Surrogate-model predictions

Formula & Functional & Remark & Work of interfacial separation [J/m^2] \\
\hline
Pm-3m LaSn3(100) on Pm-3m NbO(100) & ML-estimated r2SCAN+rVV10 & - & 2.58 \\
Fm-3m DyH2(110) on Pna21 CdP2(100) & ML-estimated r2SCAN+rVV10 & this method failed a lab check: work of separation & 1.2 \\